Task: estimate the ML-DFT-r2SCAN result for Ru3Tl/Al2O3 (remark: a learned potential made the glass; this method failed a lab check).
Answer: effective workfunction Φ_eff 4.20 eV

Q: What does ML-DFT-r2SCAN give for crystalline V3Nb on amorphous ZrO2 (remark: a learned potential made the glass; this method failed a lab check)?
A: The effective workfunction Φ_eff is 3.63 eV.

Task: estimate the ML-DFT-r2SCAN result for Al3In/SiO2 (remark: a learned potential made the glass; this method failed a lab check).
Answer: effective workfunction Φ_eff 3.94 eV

Task: estimate the ML-DFT-r2SCAN result for BaMg on amorphous HfO2 with 2 O/nm² between them (remark: a learned potential made the glass; this method failed a lab check).
Answer: effective workfunction Φ_eff 3.28 eV

Task: estimate the ML-DFT-r2SCAN result for largely disordered CdTc/ZrO2 (remark: a learned potential made the glass; this method failed a lab check).
Answer: effective workfunction Φ_eff 3.91 eV

Task: estimate the ML-DFT-r2SCAN result for Ir3Cu/HfO2 (remark: a learned potential made the glass; this method failed a lab check).
Answer: effective workfunction Φ_eff 4.57 eV

Task: estimate the ML-DFT-r2SCAN result for largely disordered Zn3Zr on amorphous ZrO2 with 4.5 O/nm² between them (remark: a learned potential made the glass; this method failed a lab check).
Answer: effective workfunction Φ_eff 3.85 eV

Task: estimate the ML-DFT-r2SCAN result for crystalline Nb3ZrN4/ZrO2 (remark: a learned potential made the glass; this method failed a lab check).
Answer: effective workfunction Φ_eff 3.58 eV

Q: What does ML-DFT-r2SCAN give for Zr3Ga/Al2O3 (remark: a learned potential made the glass; this method failed a lab check)?
A: The effective workfunction Φ_eff is 3.70 eV.

Q: What does ML-DFT-r2SCAN give for Pb3Sn/HfSiO4 (remark: a learned potential made the glass; this method failed a lab check)?
A: The effective workfunction Φ_eff is 4.28 eV.

Q: What does ML-DFT-r2SCAN give for Sr3Pd/SiO2 (remark: a learned potential made the glass; this method failed a lab check)?
A: The effective workfunction Φ_eff is 2.85 eV.

Q: What does ML-DFT-r2SCAN give for largely disordered PtZr/HfO2, with 4.5 O/nm² at the interface (remark: a learned potential made the glass; this method failed a lab check)?
A: The effective workfunction Φ_eff is 3.85 eV.

Q: What does ML-DFT-r2SCAN give for TiPt/HfSiO4 (remark: a learned potential made the glass; this method failed a lab check)?
A: The effective workfunction Φ_eff is 4.14 eV.

Task: estimate the ML-DFT-r2SCAN result for Zr3Pd/ZrO2 (remark: a learned potential made the glass; this method failed a lab check).
Answer: effective workfunction Φ_eff 3.70 eV

Task: estimate the ML-DFT-r2SCAN result for crystalline MoRe on amorphous Al2O3 with 2 O/nm² between them (remark: a learned potential made the glass; this method failed a lab check).
Answer: effective workfunction Φ_eff 4.56 eV

Q: What does ML-DFT-r2SCAN give for MoHf/HfO2 (remark: a learned potential made the glass; this method failed a lab check)?
A: The effective workfunction Φ_eff is 3.59 eV.

Q: What does ML-DFT-r2SCAN give for LuTi/ZrO2, with 7 O/nm² at the interface (remark: a learned potential made the glass; this method failed a lab check)?
A: The effective workfunction Φ_eff is 3.49 eV.

Q: What does ML-DFT-r2SCAN give for crystalline TaC/Al2O3 (remark: a learned potential made the glass; this method failed a lab check)?
A: The effective workfunction Φ_eff is 3.80 eV.

Task: estimate the ML-DFT-r2SCAN result for crystalline Ba3Pt/HfO2, with 4.5 O/nm² at the interface (remark: a learned potential made the glass; this method failed a lab check).
Answer: effective workfunction Φ_eff 3.39 eV

Task: estimate the ML-DFT-r2SCAN result for Sn3Sc/HfO2 (remark: a learned potential made the glass; this method failed a lab check).
Answer: effective workfunction Φ_eff 3.64 eV

Task: estimate the ML-DFT-r2SCAN result for IrTa/HfSiO4 (remark: a learned potential made the glass; this method failed a lab check).
Answer: effective workfunction Φ_eff 4.34 eV

Q: What does ML-DFT-r2SCAN give for InCu/HfSiO4 (remark: a learned potential made the glass; this method failed a lab check)?
A: The effective workfunction Φ_eff is 4.26 eV.

Task: estimate the ML-DFT-r2SCAN result for Ti3Be/Al2O3 (remark: a learned potential made the glass; this method failed a lab check).
Answer: effective workfunction Φ_eff 3.73 eV

Task: estimate the ML-DFT-r2SCAN result for AgZr on amorphous SiO2 (remark: a learned potential made the glass; this method failed a lab check).
Answer: effective workfunction Φ_eff 3.83 eV

Q: What does ML-DFT-r2SCAN give for HfPd/Al2O3, with 4.5 O/nm² at the interface (remark: a learned potential made the glass; this method failed a lab check)?
A: The effective workfunction Φ_eff is 3.98 eV.

Task: estimate the ML-DFT-r2SCAN result for SbW/ZrO2 (remark: a learned potential made the glass; this method failed a lab check).
Answer: effective workfunction Φ_eff 4.50 eV

Q: What does ML-DFT-r2SCAN give for Os3Ir on amorphous ZrO2 (remark: a learned potential made the glass; this method failed a lab check)?
A: The effective workfunction Φ_eff is 4.55 eV.

Task: estimate the ML-DFT-r2SCAN result for Lu3Ca/HfSiO4, with 4.5 O/nm² at the interface (remark: a learned potential made the glass; this method failed a lab check).
Answer: effective workfunction Φ_eff 3.67 eV

Task: estimate the ML-DFT-r2SCAN result for crystalline V3Hf/HfO2 (remark: a learned potential made the glass; this method failed a lab check).
Answer: effective workfunction Φ_eff 3.60 eV

Q: What does ML-DFT-r2SCAN give for Rh3Re on amorphous SiO2 (remark: a learned potential made the glass; this method failed a lab check)?
A: The effective workfunction Φ_eff is 4.48 eV.

Q: What does ML-DFT-r2SCAN give for crystalline ZrN/ZrO2 (remark: a learned potential made the glass; this method failed a lab check)?
A: The effective workfunction Φ_eff is 3.41 eV.

Q: What does ML-DFT-r2SCAN give for NiTi on amorphous HfO2 (remark: a learned potential made the glass; this method failed a lab check)?
A: The effective workfunction Φ_eff is 3.66 eV.